Learned estimates of DFT results (not first-principles results)

When amorphous 44.9GeO<sub>2</sub>-20.5Ga<sub>2</sub>O<sub>3</sub>-26.9WO<sub>3</sub>-7.7In<sub>2</sub>O<sub>3</sub> (mol%) is calculated with ML-r2SCAN with HSE06's shift (remark: a learned potential made the glass; this method failed a lab check), the predicted optical band gap (Tauc) is 4.3 eV.
When amorphous 48Nb<sub>2</sub>O<sub>5</sub>-29.9TiO<sub>2</sub>-9.4Ta<sub>2</sub>O<sub>5</sub>-12.6BaO (mol%) is calculated with ML-r2SCAN with HSE06's shift (remark: a learned potential made the glass; this method failed a lab check), the predicted optical band gap (Tauc) is 4.2 eV.
We ran ML-r2SCAN with HSE06's shift on amorphous B58Lu34Hf8 oxide (remark: a learned potential made the glass; this method failed a lab check) and found that its predicted optical band gap (Tauc) is 6.3 eV.
We ran ML-r2SCAN with HSE06's shift on a-Si<sub>0.85</sub>B<sub>0.15</sub>O<sub>1.172</sub>N<sub>0.502</sub> (remark: a learned potential made the glass; this method failed a lab check) and found that its predicted optical band gap (Tauc) is 5.5 eV.
When amorphous Si56Al44 oxide is calculated with ML-r2SCAN with HSE06's shift (remark: a learned potential made the glass; this method failed a lab check), the predicted optical band gap (Tauc) is 6.4 eV.
When amorphous 63Nb<sub>2</sub>O<sub>5</sub>-26Al<sub>2</sub>O<sub>3</sub>-11Na<sub>2</sub>O (mol%) is calculated with ML-r2SCAN with HSE06's shift (remark: a learned potential made the glass; this method failed a lab check), the predicted optical band gap (Tauc) is 4.3 eV.
We ran ML-r2SCAN with HSE06's shift on amorphous 61.1HfO<sub>2</sub>-22.9Al<sub>2</sub>O<sub>3</sub>-16K<sub>2</sub>O (mol%) (remark: a learned potential made the glass; this method failed a lab check) and found that its predicted optical band gap (Tauc) is 5.6 eV.
When a-Ge<sub>23</sub>S<sub>24</sub>Te<sub>38</sub>Se<sub>15</sub> is calculated with ML-r2SCAN with HSE06's shift (remark: a learned potential made the glass; this method failed a lab check), the predicted optical band gap (Tauc) is 1.0 eV.
We ran ML-r2SCAN with HSE06's shift on amorphous 71HfO<sub>2</sub>-16SiO<sub>2</sub>-13ZrO<sub>2</sub> (mol%) (remark: a learned potential made the glass; this method failed a lab check) and found that its predicted optical band gap (Tauc) is 5.5 eV.
We ran ML-r2SCAN with HSE06's shift on amorphous As35Ag6Se59 (remark: a learned potential made the glass; this method failed a lab check) and found that its predicted optical band gap (Tauc) is 1.3 eV.
We ran ML-r2SCAN with HSE06's shift on amorphous Al63Hf37 oxide (remark: a learned potential made the glass; this method failed a lab check) and found that its predicted optical band gap (Tauc) is 5.8 eV.
We ran ML-r2SCAN with HSE06's shift on a-Hf<sub>0.68</sub>Ta<sub>0.2</sub>Ge<sub>0.12</sub>O<sub>1.58</sub>N<sub>0.347</sub> (remark: a learned potential made the glass; this method failed a lab check) and found that its predicted optical band gap (Tauc) is 3.9 eV.
When amorphous 37.6Ga<sub>2</sub>O<sub>3</sub>-17.9Al<sub>2</sub>O<sub>3</sub>-15.4Ta<sub>2</sub>O<sub>5</sub>-29.1ZrO<sub>2</sub> (mol%) is calculated with ML-r2SCAN with HSE06's shift (remark: a learned potential made the glass; this method failed a lab check), the predicted optical band gap (Tauc) is 4.9 eV.
When amorphous Ti84W10Hf6 oxide is calculated with ML-r2SCAN with HSE06's shift (remark: a learned potential made the glass; this method failed a lab check), the predicted optical band gap (Tauc) is 4.0 eV.
We ran ML-r2SCAN with HSE06's shift on amorphous Ta53Bi33Hf14 oxide (remark: a learned potential made the glass; this method failed a lab check) and found that its predicted optical band gap (Tauc) is 4.2 eV.
We ran ML-r2SCAN with HSE06's shift on amorphous 28.2In<sub>2</sub>O<sub>3</sub>-56.4ZnO-15.4WO<sub>3</sub> (mol%) (remark: a learned potential made the glass; this method failed a lab check) and found that its predicted optical band gap (Tauc) is 2.8 eV.
We ran ML-r2SCAN with HSE06's shift on amorphous 54SnO<sub>2</sub>-27TiO<sub>2</sub>-19ZnO (mol%) (remark: a learned potential made the glass; this method failed a lab check) and found that its predicted optical band gap (Tauc) is 3.3 eV.
When a-Hf<sub>0.68</sub>La<sub>0.19</sub>Al<sub>0.13</sub>O<sub>1.338</sub>N<sub>0.335</sub> is calculated with ML-r2SCAN with HSE06's shift (remark: a learned potential made the glass; this method failed a lab check), the predicted optical band gap (Tauc) is 4.0 eV.
When a-Sb<sub>5</sub>S<sub>74</sub>Ta<sub>21</sub> is calculated with ML-r2SCAN with HSE06's shift (remark: a learned potential made the glass; this method failed a lab check), the predicted optical band gap (Tauc) is 1.8 eV.
When amorphous 71.4SnO<sub>2</sub>-19Ta<sub>2</sub>O<sub>5</sub>-9.5MgO (mol%) is calculated with ML-r2SCAN with HSE06's shift (remark: a learned potential made the glass; this method failed a lab check), the predicted optical band gap (Tauc) is 3.6 eV.
When a-Sb<sub>56</sub>Ge<sub>14</sub>Te<sub>30</sub> is calculated with ML-r2SCAN with HSE06's shift (remark: a learned potential made the glass; this method failed a lab check), the predicted optical band gap (Tauc) is 0.3 eV.
We ran ML-r2SCAN with HSE06's shift on a-P<sub>0.75</sub>Zr<sub>0.25</sub>O<sub>0.996</sub>N<sub>0.919</sub> (remark: a learned potential made the glass; this method failed a lab check) and found that its predicted optical band gap (Tauc) is 3.8 eV.
We ran ML-r2SCAN with HSE06's shift on amorphous 49.3Ta<sub>2</sub>O<sub>5</sub>-29.9SrO-20.9ZnO (mol%) (remark: a learned potential made the glass; this method failed a lab check) and found that its predicted optical band gap (Tauc) is 4.8 eV.
When a-Si<sub>0.6</sub>Ti<sub>0.17</sub>B<sub>0.13</sub>Sr<sub>0.1</sub>O<sub>0.995</sub>N<sub>0.56</sub> is calculated with ML-r2SCAN with HSE06's shift (remark: a learned potential made the glass; this method failed a lab check), the predicted optical band gap (Tauc) is 3.7 eV.